Task: estimate the ML-r2SCAN with HSE06 band edges result for the ScCu/Si(111) contact (remark: this method failed a lab check).
Answer: electron Schottky barrier 0.15 eV

Q: What does ML-r2SCAN with HSE06 band edges give for the ScGa/Si(111) contact (remark: this method failed a lab check)?
A: The electron Schottky barrier is 0.26 eV.

Task: estimate the ML-r2SCAN with HSE06 band edges result for Mg on 3C-SiC(110) (remark: this method failed a lab check).
Answer: electron Schottky barrier 0.67 eV

Task: estimate the ML-r2SCAN with HSE06 band edges result for the Y$_2$Au/4H-SiC(000$\bar{1}$) contact (remark: this method failed a lab check).
Answer: electron Schottky barrier 1.88 eV

Q: What does ML-r2SCAN with HSE06 band edges give for FePt on Si(110) (remark: this method failed a lab check)?
A: The electron Schottky barrier is 0.63 eV.

Task: estimate the ML-r2SCAN with HSE06 band edges result for the PtGe/diamond(110) contact (remark: this method failed a lab check).
Answer: electron Schottky barrier 4.27 eV

Q: What does ML-r2SCAN with HSE06 band edges give for the Ti$_2$AlC/6H-SiC(000$\bar{1}$) contact (remark: this method failed a lab check)?
A: The electron Schottky barrier is 0.29 eV.

Q: What does ML-r2SCAN with HSE06 band edges give for the ZrVSi/α-Ga$_2$O$_3$(0001) contact (remark: this method failed a lab check)?
A: The electron Schottky barrier is 0.05 eV.

Task: estimate the ML-r2SCAN with HSE06 band edges result for ErPt3 on GaN(000-1) (remark: this method failed a lab check; 4f levels left out).
Answer: electron Schottky barrier 1.50 eV

Task: estimate the ML-r2SCAN with HSE06 band edges result for the CrSi/β-Ga$_2$O$_3$(100) contact (remark: this method failed a lab check).
Answer: electron Schottky barrier 0.34 eV

Task: estimate the ML-r2SCAN with HSE06 band edges result for the ZrRu/BAs(001) contact (remark: this method failed a lab check).
Answer: electron Schottky barrier 1.08 eV

Q: What does ML-r2SCAN with HSE06 band edges give for the NiSi/Ge(001) contact (remark: this method failed a lab check)?
A: The electron Schottky barrier is 0.58 eV.

Task: estimate the ML-r2SCAN with HSE06 band edges result for the Au$_5$Sn/AlP(001) contact (remark: this method failed a lab check).
Answer: electron Schottky barrier 0.93 eV

Q: What does ML-r2SCAN with HSE06 band edges give for the TiSb/H-terminated diamond(001) contact (remark: this method failed a lab check)?
A: The electron Schottky barrier is 4.91 eV.

Task: estimate the ML-r2SCAN with HSE06 band edges result for the WC/c-BN(001) contact (remark: this method failed a lab check).
Answer: electron Schottky barrier 2.88 eV

Q: What does ML-r2SCAN with HSE06 band edges give for the Cr$_3$Ge/SiGe(110) contact (remark: this method failed a lab check)?
A: The electron Schottky barrier is 0.64 eV.

Task: estimate the ML-r2SCAN with HSE06 band edges result for the V$_3$Sb/Si(111) contact, with segregated Al (remark: this method failed a lab check).
Answer: electron Schottky barrier 0.43 eV

Q: What does ML-r2SCAN with HSE06 band edges give for the ScNi$_2$/3C-SiC(110) contact (remark: this method failed a lab check)?
A: The electron Schottky barrier is 0.60 eV.

Q: What does ML-r2SCAN with HSE06 band edges give for Zn on diamond(111) (remark: this method failed a lab check)?
A: The electron Schottky barrier is 4.24 eV.

Q: What does ML-r2SCAN with HSE06 band edges give for the HfRu/SiGe(110) contact (remark: this method failed a lab check)?
A: The electron Schottky barrier is 0.57 eV.

Q: What does ML-r2SCAN with HSE06 band edges give for the Ti$_2$N/GaP(110) contact (remark: this method failed a lab check)?
A: The electron Schottky barrier is 1.14 eV.

Task: estimate the ML-r2SCAN with HSE06 band edges result for the Eu/β-Ga$_2$O$_3$($\bar{2}$01) contact (remark: this method failed a lab check).
Answer: electron Schottky barrier -0.28 eV

Q: What does ML-r2SCAN with HSE06 band edges give for the IrSi/AlGaN$_2$(000$\bar{1}$) contact (remark: this method failed a lab check)?
A: The electron Schottky barrier is 1.57 eV.

Q: What does ML-r2SCAN with HSE06 band edges give for WN on AlN(0001) (remark: this method failed a lab check)?
A: The electron Schottky barrier is 2.41 eV.

Q: What does ML-r2SCAN with HSE06 band edges give for the Pd$_3$Sn/c-BN(110) contact (remark: this method failed a lab check)?
A: The electron Schottky barrier is 2.54 eV.

Q: What does ML-r2SCAN with HSE06 band edges give for TaCr2 on GaAs(001) (remark: this method failed a lab check)?
A: The electron Schottky barrier is 0.64 eV.

Task: estimate the ML-r2SCAN with HSE06 band edges result for the Pt$_3$Si/O-terminated diamond(001) contact (remark: this method failed a lab check).
Answer: electron Schottky barrier 3.04 eV

Q: What does ML-r2SCAN with HSE06 band edges give for the MoIr/SiGe(110) contact (remark: this method failed a lab check)?
A: The electron Schottky barrier is 0.72 eV.

Q: What does ML-r2SCAN with HSE06 band edges give for the Ti$_3$Ga/AlGaN$_2$(10$\bar{1}$0) contact (remark: this method failed a lab check)?
A: The electron Schottky barrier is 1.41 eV.

Q: What does ML-r2SCAN with HSE06 band edges give for the IrGa/4H-SiC(0001) contact (remark: this method failed a lab check)?
A: The electron Schottky barrier is 1.62 eV.

Task: estimate the ML-r2SCAN with HSE06 band edges result for Ta2Co on ZnO(0001) (remark: this method failed a lab check).
Answer: electron Schottky barrier -0.77 eV

Task: estimate the ML-r2SCAN with HSE06 band edges result for the V/Ga$_2$AsSb(001) contact (remark: this method failed a lab check).
Answer: electron Schottky barrier 0.16 eV